ML estimates for possibly hypothetical materials.

1. tetragonal HfH$_{2}$(101)/rhombohedral InGaZnO$_{4}$(11$\bar{2}$0) contact: ML-r²SCAN+rVV10 with HSE06 band edges (remark: this method failed a lab check) Schottky barrier to the conduction band -0.1 eV
2. cubic LaS(100)/perovskite LaRhO$_{3}$(001) contact: ML-r²SCAN+rVV10 with HSE06 band edges (remark: this method failed a lab check) Schottky barrier to the conduction band 0.9 eV
3. P63/mmc C(0001) on Ia-3 La2O3(110): ML-r²SCAN+rVV10 with HSE06 band edges (remark: this method failed a lab check) Schottky barrier to the conduction band 3.9 eV
4. γ′-Cu$_{3}$Al(100)/rock-salt MgO(100) contact, fit 2: ML-r²SCAN+rVV10 with HSE06 band edges (remark: this method failed a lab check) Schottky barrier to the conduction band 3.6 eV